| crystal | symmetry | method | absorptive part of the interband relative permittivity at 2 eV |
|---|---|---|---|
| orthorhombic Ti₄N₂P | Cmcm | ML-r2SCAN | 20 |
| Lu2ZrFe2NiGe3 | P4/mbm | ML-r2SCAN | 18 |
| NiPdGaIn | F-43m | ML-r2SCAN | 11 |
| cubic VNbAgAl | F4̄3m | ML-r2SCAN | 25 |
| orthorhombic Mn₃V₅Bi₃IrRu₄ | Amm2 | ML-r2SCAN | 30 |
| orthorhombic Rh₃Au₂In₃ | Immm | ML-r2SCAN | 16 |
| Mn5Ru3 | Cmmm | ML-r2SCAN | 34 |
| Sc4RuCu | P4/mmm | ML-r2SCAN | 13 |
| tetragonal Ta₂Ir | I4/mcm | ML-r2SCAN | 25 |
| tetragonal Ba₂MgRh | P4/mmm | ML-r2SCAN | 13 |
| tetragonal Sr₂Pt₄Ga₃Ge | P4̄m2 | ML-r2SCAN | 14 |
| rhombohedral Sr₂Pr₂Al₃ | R3̄m | ML-r2SCAN | 18 |
| orthorhombic SnCuAl₆ | Cmmm | ML-r2SCAN | 31 |
| Y6RuRh2Pd | R3 | ML-r2SCAN | 17 |
| tetragonal Mn₂Ga₆P | I4/mmm | ML-r2SCAN | 30 |
| tetragonal La₂AgAl₇ | P4mm | ML-r2SCAN | 27 |
| tetragonal RhPtAgGe | P4̄m2 | ML-r2SCAN | 17 |
| orthorhombic ScMgAlSn | Pmmm | ML-r2SCAN | 26 |
| trigonal ZrAl₄Si₄ | P3̄m1 | ML-r2SCAN | 18 |
| orthorhombic Sr₂Ni₃ | Cmcm | ML-r2SCAN | 15 |
| monoclinic SrPdAuGe₂ | Cc | ML-r2SCAN | 12 |
| rhombohedral BaLa₂Ni | R3m | ML-r2SCAN | 14 |
| hexagonal BaCa₃Sc₃CrTe₄ | P6̄m2 | ML-r2SCAN+rVV10 | 6.1 |
| cubic ZrCoCu₄ | F4̄3m | ML-r2SCAN | 25 |